Predictions of a model fitted to DFT for possibly hypothetical materials (not simulated directly)

When a H interstitial (H<sub>i</sub>) in Te in P3<sub>1</sub>21 is calculated with ML-HSE06 (remark: further charges may be stable), the charge-state transition level (+/0) referenced to the VBM is 0.6 eV.
We ran ML-HSE06 on a Pt-on-Cu substitution (PtCu) in Cu<sub>3</sub>PSe<sub>4</sub> in Pmn2<sub>1</sub> (remark: further charges may be stable) and found that its charge-state transition level (+/0) referenced to the VBM is 0.4 eV.
When an I-on-S substitution (IS) in CaS in Fm-3m is calculated with ML-HSE06 (remark: further charges may be stable), the charge-state transition level (+/0) referenced to the VBM is 3.4 eV.
When a native O interstitial (O<sub>i</sub>) in ZrO<sub>2</sub>(CO<sub>2</sub>) in C2 is calculated with ML-DD-RSH-CAM (remark: further charges may be stable), the charge-state transition level (+/0) referenced to the VBM is 2.7 eV.
We ran ML-HSE06 on interstitial H in CaO in Fm-3m (remark: further charges may be stable) and found that its charge-state transition level (+/0) referenced to the VBM is 3.8 eV.
We ran ML-PBE0 on a vanadium-on-Sc substitution in A-type Sc<sub>2</sub>O<sub>3</sub> (remark: further charges may be stable) and found that its charge-state transition level (+/0) referenced to the VBM is 2.6 eV.
We ran ML-HSE06 on a S-on-Zn antisite defect (SZn) in Y<sub>2</sub>ZnS<sub>4</sub> in Pnma (remark: further charges may be stable) and found that its charge-state transition level (+/0) referenced to the VBM is 0.9 eV.
We ran ML-HSE06 on a H interstitial (H<sub>i</sub>) in Li<sub>2</sub>CdSnSe<sub>3</sub>S in Cm (remark: further charges may be stable) and found that its charge-state transition level (+/0) referenced to the VBM is 1.9 eV.
We ran ML-HSE06 on a native Bi interstitial (Bi<sub>i</sub>) in Bi<sub>6</sub>SnSe<sub>10</sub> in R-3m (remark: further charges may be stable) and found that its charge-state transition level (+/0) referenced to the VBM is 0.7 eV.
When a F-on-S substitution (FS) in CuAuS in Cmcm is calculated with ML-r2SCAN with HSE06 band edges (remark: further charges may be stable), the charge-state transition level (+/0) referenced to the VBM is 0.6 eV.
When a vanadium-on-Cd substitution in Cd<sub>2</sub>SnSiP<sub>4</sub> in I-4 is calculated with ML-r2SCAN with HSE06 band edges (remark: further charges may be stable), the charge-state transition level (+/0) referenced to the VBM is 0.9 eV.
We ran ML-HSE06 on a P-on-S substitution (PS) in Na<sub>2</sub>S in Fm-3m (remark: further charges may be stable) and found that its charge-state transition level (+/0) referenced to the VBM is 0.8 eV.
We ran ML-HSE06 on a C-on-Ga antisite defect (CGa) in Ga<sub>2</sub>CS in P-4m2 (remark: further charges may be stable) and found that its charge-state transition level (+/0) referenced to the VBM is 1.3 eV.
When a F vacancy defect (VF) in K<sub>2</sub>MgHF<sub>3</sub> in Immm is calculated with ML-HSE06 (remark: further charges may be stable), the charge-state transition level (+/0) referenced to the VBM is 4.2 eV.
We ran ML-DD-RSH-CAM on an O vacancy defect (VO) in C<sub>12</sub>H<sub>14</sub>N<sub>2</sub>O<sub>4</sub>Zn in P-1 (remark: further charges may be stable) and found that its charge-state transition level (+/0) referenced to the VBM is 2.8 eV.
We ran ML-HSE06 on an O-on-F substitution (OF) in trigonal Rb<sub>2</sub>GeF<sub>6</sub> (remark: further charges may be stable) and found that its charge-state transition level (+/0) referenced to the VBM is 1.8 eV.
We ran ML-r2SCAN with HSE06 band edges on a Sb-on-Ge substitution (SbGe) in Ge<sub>7</sub>Si<sub>25</sub> in P1 (remark: further charges may be stable) and found that its charge-state transition level (+/0) referenced to the VBM is 1.0 eV.
When a S-on-Zn antisite defect (SZn) in BaZn<sub>3</sub>S<sub>4</sub> in P-43m is calculated with ML-HSE06 (remark: further charges may be stable), the charge-state transition level (+/0) referenced to the VBM is 0.6 eV.
We ran ML-r2SCAN with HSE06 band edges on interstitial H in RbNa2LuO3 in Pmmn (remark: further charges may be stable) and found that its charge-state transition level (+/0) referenced to the VBM is 3.1 eV.
When a N-on-Te substitution (N<sub>Te</sub>) in Cu<sub>3</sub>VTe<sub>4</sub> in P-43m is calculated with ML-r2SCAN+rVV10 with HSE06 band edges (remark: further charges may be stable), the charge-state transition level (+/0) referenced to the VBM is 0.0 eV.
When a Ta-on-Gd antisite defect (TaGd) in Ba<sub>2</sub>GdTaO<sub>6</sub> in Fm-3m is calculated with ML-HSE06 (remark: further charges may be stable), the charge-state transition level (+/0) referenced to the VBM is 4.7 eV.
When a Cl-on-O substitution (ClO) in Bi<sub>3</sub>O<sub>2</sub>S<sub>3</sub> in I4/mmm is calculated with ML-HSE06 (remark: further charges may be stable), the charge-state transition level (+/0) referenced to the VBM is 0.8 eV.
We ran ML-r2SCAN with HSE06 band edges on a Ru-on-O antisite defect (RuO) in Ga<sub>2</sub>RuO<sub>5</sub> in Cmcm (remark: further charges may be stable) and found that its charge-state transition level (+/0) referenced to the VBM is 1.3 eV.
We ran ML-HSE06 on a Co-on-vanadium substitution (Co<sub>V</sub>) in V<sub>2</sub>O<sub>3</sub>(SeO<sub>3</sub>)<sub>2</sub> in P2<sub>1</sub>/c (remark: further charges may be stable) and found that its charge-state transition level (+/0) referenced to the VBM is 0.5 eV.
We ran ML-r2SCAN+rVV10 with HSE06 band edges on Sc on Cs's site in CsScSe2 in P63/mmc (remark: further charges may be stable) and found that its charge-state transition level (+/0) referenced to the VBM is 1.8 eV.
When a Ni-on-Li substitution (NiLi) in LiGa<sub>3</sub>Sb<sub>2</sub>Se<sub>2</sub> in I4/mcm is calculated with ML-r2SCAN with HSE06 band edges (remark: further charges may be stable), the charge-state transition level (+/0) referenced to the VBM is 0.4 eV.
When a La-on-Sr substitution (LaSr) in Sr<sub>2</sub>SnO<sub>4</sub> in Cmce is calculated with ML-HSE06 (remark: further charges may be stable), the charge-state transition level (+/0) referenced to the VBM is 4.7 eV.
We ran ML-HSE06 on an Al-on-Zn antisite defect (AlZn) in ZnAlON in Pca2<sub>1</sub> (remark: further charges may be stable) and found that its charge-state transition level (+/0) referenced to the VBM is 3.6 eV.
When a N-on-O substitution (NO) in Sr<sub>3</sub>Ga<sub>2</sub>O<sub>6</sub> in I4/mmm is calculated with ML-r2SCAN with HSE06 band edges (remark: further charges may be stable), the charge-state transition level (+/0) referenced to the VBM is 0.5 eV.
We ran ML-DD-RSH-CAM on an I-on-Te substitution (ITe) in Mg<sub>2</sub>TeSe in Cm (remark: further charges may be stable) and found that its charge-state transition level (+/0) referenced to the VBM is 3.6 eV.
We ran ML-HSE06 on a Zr-on-Y substitution (ZrY) in Y<sub>2</sub>O<sub>3</sub> in Pnma (remark: further charges may be stable) and found that its charge-state transition level (+/0) referenced to the VBM is 4.2 eV.
We ran ML-DD-RSH-CAM on La on Ba's site in Ba2SrO3 in Immm (remark: further charges may be stable) and found that its charge-state transition level (+/0) referenced to the VBM is 4.9 eV.